Properties predicted by machine learning for real and hypothetical materials:

With ML-r2SCAN, we obtain for the (210) facet of orthorhombic Cd₂VSbO₆ [Pna2₁] a surface energy γ of 0.57 J m-2.
Calculations on the (001) facet of tetragonal gadolinium fluorosulfide [P4/nmm] with ML-r2SCAN yield a surface energy γ of 0.56 J m-2.
Calculations on the (130) surface of HfAlCrCu [Cmmm] with ML-PBEsol yield a surface energy γ of 2.05 J m-2.
Calculations on the (120) facet of tetragonal ReNi₄ [I4/m] with ML-r2SCAN yield a surface energy γ of 2.86 J m-2.
Calculations on the (100) facet of triclinic Sr₄PaTlTeO₁₁ [P1̄] with ML-r2SCAN yield a surface energy γ of 1.04 J m-2.
With ML-r2SCAN, we obtain for the (010) surface of CaNi4Ag [Cmmm] a surface energy γ of 1.47 J m-2.
Calculations on the (111) facet of orthorhombic AgTaMoS₄ [Cmcm] with ML-r2SCAN yield a surface energy γ of 0.70 J m-2.
Calculations on the (001) facet of tetragonal La₃Ti₄N₈ [I4/mmm] with ML-r2SCAN+rVV10 yield a surface energy γ of 1.30 J m-2.
Calculations on the (011̄5) facet of rhombohedral titanium(IV) nitride [R3̄m] with ML-r2SCAN yield a surface energy γ of 1.07 J m-2.
Calculations on the (110) facet of cubic Dy₃Al₅O₁₂ [Ia3̄d] with ML-r2SCAN yield a surface energy γ of 2.27 J m-2.
With ML-r2SCAN, we obtain for the (310) facet of cubic CaPdGa₃ [Pm3̄n] a surface energy γ of 1.02 J m-2.
With ML-r2SCAN+rVV10, we obtain for the (110) surface of LiGaBr4 [P21/c] a surface energy γ of 0.14 J m-2.